Surrogate-model predictions

cubic TiIr3 (111)/B1 NdTe (100) was studied in ML-predicted r²SCAN+rVV10, where its work of separation equals 2.5 J/m2. tetragonal WB (001)/hexagonal SrPd5 (10-10) was studied in ML-predicted r²SCAN+rVV10, where its work of separation equals 3.7 J/m2. Within ML-predicted r²SCAN+rVV10, tetragonal TiGa3 (001)/rhombohedral NaN3 (01-12) (remark: this method failed a lab check: work of separation) is found to have a work of separation of 0.8 J/m2. Within ML-predicted r²SCAN+rVV10, Pnma NdGaO3(110) on R-3 NaBiO3(0001) is found to have a work of separation of 1.2 J/m2. Within ML-predicted r²SCAN+rVV10, orthorhombic IrSi (011)/tetragonal BaMoO4 (101) (remark: this method failed a lab check: work of separation) is found to have a work of separation of 0.9 J/m2. Within ML-predicted r²SCAN+rVV10, I-4 Ni3P(110) on F-43m LiAlSi(100) (remark: this method failed a lab check: work of separation) is found to have a work of separation of 2.6 J/m2. Within ML-predicted r²SCAN+rVV10, cubic HfRu (100)/cubic YZn (100) is found to have a work of separation of 4.4 J/m2. orthorhombic Ir2Si (100)/orthorhombic Ru5Si3 (110) was studied in ML-predicted r²SCAN+rVV10, where its work of separation equals 4.7 J/m2. Within ML-predicted r²SCAN+rVV10, orthorhombic Pd2B (010)/orthorhombic CoGe2 (201) is found to have a work of separation of 2.4 J/m2. Within ML-predicted r²SCAN+rVV10, orthorhombic Ba2ZnSb2 (110)/orthorhombic La3TaO7 (110) is found to have a work of separation of 1.1 J/m2. cubic Mo3Si (100)/cubic ZrC (100) was studied in ML-predicted r²SCAN+rVV10, where its work of separation equals 3.8 J/m2. Within ML-predicted r²SCAN+rVV10, cubic Fe (100)/tetragonal WB (001) is found to have a work of separation of 5 J/m2.